Values estimated by a neural network for real and hypothetical materials (not simulated directly)

[ML-r²SCAN] Cu2ZnO3 (Pmmn), neutral O vacancy, O-rich: E_form = 2.63 eV
[ML-r²SCAN] hexagonal Ru3Ni (P-6m2), neutral vacant Ru site, under ruthenium-rich conditions: E_form = 2.01 eV
[ML-r²SCAN] trigonal PdIr2Mg6 (P-3m1), neutral vacant Mg site, under magnesium-rich conditions: E_form = 1.32 eV
[ML-r²SCAN] orthorhombic Ga5Ag3Ba (Cmcm), neutral vacant Ga site, under gallium-rich conditions: E_form = 0.68 eV
[ML-r²SCAN] tetragonal Ag4CuMg3 (I4/mmm), neutral vacant Mg site, under magnesium-rich conditions: E_form = 1.22 eV
[ML-r²SCAN] MoRu7 (P-6m2), neutral Mo vacancy, Mo-rich: E_form = 3.42 eV
[ML-r2SCAN+rVV10] monoclinic AuScTe4 (P2/c), neutral vacant Sc site, under scandium-rich conditions: E_form = 4.96 eV
[ML-r²SCAN] hexagonal GaB2 (P6/mmm), neutral vacant Ga site, under gallium-rich conditions: E_form = -0.58 eV